Values estimated by a neural network for possibly hypothetical materials (not simulated directly)

With ML-RPBE, we obtain for a Si<sub>3</sub>BiPdRh(001) slab (I4/m) a DFT (RPBE) adsorption energy for O* of -0.4 eV. Calculations on a GaInNb(001) slab (I4<sub>1</sub>/amd) with an ML model of the study of adsorption in HSE06+D4 (starting from r2SCAN+rVV10's structures) yield an E<sub>ads</sub> of CO (HSE06+D4) of -1.1 eV. With ML-BEEF-vdW, on RPBE's structures, we obtain for an Ag<sub>3</sub>Rb<sub>3</sub>As<sub>2</sub>(10-11) slab (R-3m) a ΔE<sub>ads</sub> of O* (DFT, BEEF-vdW) of 0.6 eV. Calculations on a Ti<sub>5</sub>As<sub>2</sub>(010) slab (P2<sub>1</sub>/c) with ML-BEEF-vdW, on RPBE's structures yield a ΔE<sub>ads</sub> of S* (DFT, BEEF-vdW) of -3.5 eV.